a-Al0.5La0.5O0.91N0.39 on top of 4H-SiC
functional: ML-r²SCAN with hybrid band edges
remark: a learned potential made the glass; this method failed a lab check
electron tunneling barrier: 0.3 eV

a-Zn0.8Hf0.2O0.87N0.22 on top of Ge
functional: ML-r²SCAN with hybrid band edges
remark: a learned potential made the glass; this method failed a lab check
electron tunneling barrier: 0.6 eV

a-Al0.5Si0.5O0.39N0.91 on top of Si
functional: ML-r²SCAN with hybrid band edges
remark: a learned potential made the glass; this method failed a lab check
electron tunneling barrier: 1.5 eV

amorphous Tm2O3 on GaAs
functional: ML-r²SCAN with hybrid band edges
remark: a learned potential made the glass; this method failed a lab check; 4f levels left out
electron tunneling barrier: 1.8 eV